Estimates only: a machine-learned model predicted what each named method would give, and no value below is a calculation or measurement. Some random noise has been added.

As for the PtTe2/Si (110) heterointerface hosting selenium substituting for Si (remark: an idealized interface), the dopant segregation energy (positive if the dopant prefers the semiconductor interior to every interface site) with surrogate DFT-r2SCAN comes out at -1.8 eV.
Question: For an overlayer of Re (0001) on MgO (110) with an amount of sulfur equivalent to 0.62 ML at the buried interface (remark: this method failed a lab check: a work of adhesion's change between two substrates), what is the work of separation (relaxed separated slabs minus the joined interface, per unit area, with the impurity on its preferred side) in surrogate r²SCAN+rVV10? Answer: 0.7 J/m2.
Going by surrogate DFT-r2SCAN, the dopant segregation energy for a substitutional sulfur atom at the Si (111) face beneath a layer of IrO2 (remark: an idealized interface) should be -3.3 eV.
In surrogate r²SCAN+rVV10, the work of separation after relaxation associated with the Au (111)-on-B-terminated TiB2 (0001) interface carrying oxygen impurities at 5.4e14 cm⁻² (remark: this method has passed no lab check, and failed one on pairs that react) is about 1.1 J/m2.
Surrogate r²SCAN+rVV10 predicts the relaxed work of adhesion for the Re (0001)/TaN-terminated ε-TaN-structured TaN (11-21) interface after the addition of 3.8e14 boron atoms per square centimetre (remark: this method has passed no lab check, and failed one on pairs that react) to be 4.1 J/m2.
At the surrogate DFT-HSE06 level, the binding energy (positive if they attract) (between neutral defects) for Ge-site Y paired with a Cl interstitial defect (Y_{Ge}–Cl_{i}) in α-quartz germanium oxide is about 2.46 eV.
The binding energy (positive if they attract) (between neutral defects) that surrogate DFT-HSE06 assigns to a pair made of a Ta substitutional on Ge and a Br substitutional on Ge in zincblende Si0.5Ge0.5 (compositionally ordered alloy) is about 0.96 eV.
Entry for a missing silicon atom complexed with a bromine-for-oxygen substitution in hafnon (HfSiO₄): surrogate DFT-HSE06 binding energy (positive if they attract) (between neutral defects) = 8.88 eV.
With surrogate DFT-r2SCAN, the best-site segregation energy (interface minus semiconductor interior) for the Nb_i defect placed at the Ga-on-SiGe (001) interface (remark: an idealized interface) is about -1.5 eV.
For Ni (001) on zinc blende-structured SiC (110) with oxygen at an areal density of 12.1 nm^-2 between them (remark: this method failed its lab check), we find the surrogate r²SCAN+rVV10 work of separation after relaxation to be 2.5 J/m2.
If you need the binding energy (positive if they attract) (between neutral defects) for the Co$_{i}$–Ta$_{i}$ center in zinc-blende ZnSe (F$\bar{4}$3m), surrogate DFT-HSE06 gives 2.2 eV.
Our surrogate DFT-HSE06 estimate of the binding energy (neutral defects, positive if bound) for the phosphorus–yttrium complex (P_N–Y_Si) in β-silicon nitride is about 1.9 eV.
The surrogate DFT-r2SCAN prediction for the segregation energy (minimum dopant energy over interface sites minus its energy within the semiconductor) of an interstitial nitrogen atom at the Cd (hcp)/SiGe (110) interface (remark: an idealized interface) is -1.1 eV.
